A fitted model's guesses (not first-principles results):

At the ML-DFT (r2SCAN) level, Sc2SbP [R-3m] shows a ħω_p of 2.97 eV.
According to ML-DFT (r2SCAN), Ga5Zr2Ge [I4/mcm] has a ħω_p of 4.33 eV.
At the ML-DFT (r2SCAN) level, La2Rh3PtZn4 [P-4m2] shows a ħω_p of 3.53 eV.
At the ML-DFT (r2SCAN) level, MgCo5Ga4 [P4/mmm] shows a ħω_p of 3.33 eV.
At the ML-DFT (r2SCAN) level, Sr8CuAu2 [C2/m] shows a ħω_p of 2.19 eV.
At the ML-DFT (r2SCAN) level, MnPd5In4 [P4/mmm] shows a ħω_p of 6.34 eV.
At the ML-DFT (r2SCAN) level, YNiRh [Imma] shows a ħω_p of 3.72 eV.
At the ML-DFT (r2SCAN) level, Ca2RhPt3Sr4 [P-4m2] shows a ħω_p of 2.73 eV.
At the ML-DFT (r2SCAN) level, Ni7V3Si4 [C2/m] shows a ħω_p of 1.58 eV.
At the ML-r2SCAN+rVV10 level, AmTc2Pb3O10 [P-4m2] shows a ħω_p of 1.01 eV.
At the ML-DFT (r2SCAN) level, Ba6IrAg3 [P2_1/c] shows a ħω_p of 1.48 eV.
According to ML-r2SCAN, from the Fermi surface, Sr9SnPt4 [P6_3/mmc] has a direction-averaged plasma frequency of 1.62 eV.
According to ML-DFT (r2SCAN), ScZrZn2 [P4/mmm] has a ħω_p of 3.36 eV.
At the ML-DFT (r2SCAN) level, Fe6PtRh [I4/mmm] shows a ħω_p of 5.57 eV.
At the ML-DFT (r2SCAN) level, CoPt5Sb [P4/mmm] shows a ħω_p of 3.74 eV.
According to ML-DFT (r2SCAN), Cu4MnS4 [P-43m] has a ħω_p of 2.16 eV.
At the ML-DFT (r2SCAN) level, BaInAg2Ga4 [R-3m] shows a ħω_p of 5.04 eV.
At the ML-DFT (r2SCAN) level, V12Cr4As4Pt15 [P4/mmm] shows a ħω_p of 2.74 eV.
According to ML-DFT (r2SCAN), Sr2PdCuGa4 [Amm2] has a ħω_p of 4.48 eV.
According to ML-DFT (r2SCAN), LaCoCuAl5 [Imm2] has a ħω_p of 4.33 eV.
According to ML-DFT (r2SCAN), Fe3Bi2Ir21PdRh [P4_2/mmc] has a ħω_p of 3.35 eV.
At the ML-DFT (r2SCAN) level, Y3Ir3In2Pd [C2/c] shows a ħω_p of 2.92 eV.
According to ML-DFT (r2SCAN), TiTa3V8 [R3m] has a ħω_p of 2.89 eV.
According to ML-DFT (r2SCAN), Sr3Ge2N2 [P2_1/m] has a ħω_p of 2.28 eV.
At the ML-DFT (r2SCAN) level, MgVPtZn [F-43m] shows a ħω_p of 3.19 eV.
According to ML-r2SCAN+rVV10, Ta6Nb5 [C2/m] has a ħω_p of 6.87 eV.
At the ML-DFT (r2SCAN) level, La3In3Al8 [Immm] shows a ħω_p of 3.48 eV.
According to ML-DFT (r2SCAN), Sc2CeN3 [C2/c] has a ħω_p of 1.53 eV.
At the ML-DFT (r2SCAN) level, Gd2CoSiRu2 [Pmm2] shows a ħω_p of 2.87 eV.
At the ML-DFT (r2SCAN) level, BaAuIrSb2 [Amm2] shows a ħω_p of 3.81 eV.
According to ML-DFT (r2SCAN), CaPtPdGa2 [P4/nmm] has a ħω_p of 4.83 eV.
At the ML-DFT (r2SCAN) level, SrLaRu2Ge2 [P4mm] shows a ħω_p of 2.45 eV.